Surrogate-model predictions:

## C6H8N2O3S (No. 14)
ML-r²SCAN+rVV10 results
remark: without LO-TO splitting
highest optical phonon frequency at Γ: 3385 cm^-1

## GaAs/In0.75Al0.25P on In0.25Al0.75P(001)
ML-HSE06 + spin-orbit coupling results
remark: this method failed a lab check
valence band offset Ev(GaAs) − Ev(In0.75Al0.25P): 0.52 eV

## TiC(100) (Fm-3m) on top of LaAlO3(10-14) (R-3c)
ML-r²SCAN+rVV10 with HSE06 band edges results
remark: this method failed a lab check
barrier height ΦBn: 1.65 eV

## Hf6In2N (No. 225), (210) facet
ML-r²SCAN results
γ_surf: 1.84 J/m^2